ML estimates for materials that may not exist

[ML-r2SCAN with HSE06 band edges] Dy2MgS4 [Pnma, orthorhombic], sulfur antisite on the magnesium site, in the growth that favours it most (remark: further charges may be stable): formation energy with Fermi level at valence band top (charge +2) = -0.14 eV
[ML-r2SCAN with HSE06 band edges] HgF2 [Fm-3m], Cl on F's site, in the growth that favours it most (remark: further charges may be stable): formation energy with Fermi level at valence band top (charge +2) = 0.06 eV
[ML-r2SCAN with HSE06 band edges] SbGa2S4 [P4/nnc, tetragonal], sulfur vacancy defect, in the growth that favours it most (remark: further charges may be stable): formation energy with Fermi level at valence band top (charge +2) = -0.37 eV
[ML-r2SCAN+rVV10 with HSE06 band edges] Na2Se [Fm-3m, cubic], phosphorus-for-selenium substitution, in the growth that favours it most (remark: further charges may be stable): formation energy with Fermi level at valence band top (charge +2) = 0.52 eV
[ML-r2SCAN with HSE06 band edges] Na2RuNbO6 [Imma, orthorhombic], oxygen interstitial, in the growth that favours it most (remark: further charges may be stable): formation energy with Fermi level at valence band top (charge +2) = 0.86 eV
[ML-r2SCAN+rVV10 with HSE06 band edges] Mg4BeSe5 [I-4, tetragonal], selenium interstitial, in the growth that favours it most (remark: further charges may be stable): formation energy with Fermi level at valence band top (charge +2) = 0.55 eV
[ML-r2SCAN with HSE06 band edges] Ti8Nb3SbO26 [P1, triclinic], antimony antisite on the niobium site, in the growth that favours it most (remark: further charges may be stable): formation energy with Fermi level at valence band top (charge +2) = -1.41 eV
[ML-r2SCAN with HSE06 band edges] CuAlS2 [I-42d, tetragonal], aluminum antisite on the sulfur site, in the growth that favours it most (remark: further charges may be stable): formation energy with Fermi level at valence band top (charge +2) = 3.04 eV
[ML-r2SCAN with HSE06 band edges] HfTiZn2O6 [R3, rhombohedral], titanium antisite on the zinc site, in the growth that favours it most (remark: further charges may be stable): formation energy with Fermi level at valence band top (charge +2) = -6.53 eV
[ML-r2SCAN with HSE06 band edges] Sr2ZrTiSi2O10 [P-1], N on O's site, in the growth that favours it most (remark: further charges may be stable): formation energy with Fermi level at valence band top (charge +2) = -1.22 eV
[ML-r2SCAN with HSE06 band edges] CaCN2 [R-3m, rhombohedral], manganese-for-calcium substitution, in the growth that favours it most (remark: further charges may be stable): formation energy with Fermi level at valence band top (charge +2) = -0.43 eV
[ML-r2SCAN with HSE06 band edges] BaGeO3 [P1], Ba vacancy, in the growth that favours it most (remark: further charges may be stable): formation energy with Fermi level at valence band top (charge +2) = 3.04 eV
[ML-r2SCAN with HSE06 band edges] Ag2Zr6O13 [P2_12_12, orthorhombic], silver vacancy defect, in the growth that favours it most (remark: further charges may be stable): formation energy with Fermi level at valence band top (charge +2) = 0.29 eV
[ML-r2SCAN+rVV10 with HSE06 band edges] CaY2Te4 [P4/nbm, tetragonal], tellurium interstitial, in the growth that favours it most (remark: further charges may be stable): formation energy with Fermi level at valence band top (charge +2) = 1.07 eV
[ML-r2SCAN with HSE06 band edges] Ba4SrLa2Hf2O12 [Pnma], Ba on Hf's site, in the growth that favours it most (remark: further charges may be stable): formation energy with Fermi level at valence band top (charge +2) = 2.83 eV
[ML-r2SCAN+rVV10 with HSE06 band edges] ZnSnPAs [Cc, monoclinic], tin vacancy defect, in the growth that favours it most (remark: further charges may be stable): formation energy with Fermi level at valence band top (charge +2) = 1.86 eV
[ML-r2SCAN+rVV10 with HSE06 band edges] La3CuS5 [P63cm], interstitial S, in the growth that favours it most (remark: further charges may be stable): formation energy with Fermi level at valence band top (charge +2) = 0.54 eV
[ML-r2SCAN+rVV10 with HSE06 band edges] RbPrCdTe3 [Cmcm, orthorhombic], rubidium antisite on the praseodymium site, in the growth that favours it most (remark: further charges may be stable): formation energy with Fermi level at valence band top (charge +2) = 1.83 eV
[ML-r2SCAN+rVV10 with HSE06 band edges] RbTbHgSe3 [Cmcm, orthorhombic], mercury vacancy defect, in the growth that favours it most (remark: further charges may be stable): formation energy with Fermi level at valence band top (charge +2) = 1.15 eV
[ML-r2SCAN+rVV10 with HSE06 band edges] Mg3Y2Se6 [R3, rhombohedral], selenium interstitial, in the growth that favours it most (remark: further charges may be stable): formation energy with Fermi level at valence band top (charge +2) = 0.25 eV
[ML-r2SCAN with HSE06 band edges] KPO3 [P2_1/c, monoclinic], nitrogen-for-oxygen substitution, in the growth that favours it most (remark: further charges may be stable): formation energy with Fermi level at valence band top (charge +2) = 0.99 eV
[ML-r2SCAN with HSE06 band edges] Bi2Se2O5(SeO3)2 [P2_1/c, monoclinic], selenium interstitial, in the growth that favours it most (remark: further charges may be stable): formation energy with Fermi level at valence band top (charge +2) = -1.16 eV
[ML-r2SCAN with HSE06 band edges] YOF [P4/nmm, tetragonal], carbon-for-oxygen substitution, in the growth that favours it most (remark: further charges may be stable): formation energy with Fermi level at valence band top (charge +2) = -2.49 eV
[ML-r2SCAN with HSE06 band edges] Bi2Ir4O11 [C2/c], N on O's site, in the growth that favours it most (remark: further charges may be stable): formation energy with Fermi level at valence band top (charge +2) = 2.55 eV